- amorphous SiO2/HfO2 stack with a layer of thallium oxide: ML-DFT (r2SCAN) (remark: a learned potential made the glass; this method failed a lab check; the HfO2 is largely crystalline) threshold shift -1.157 V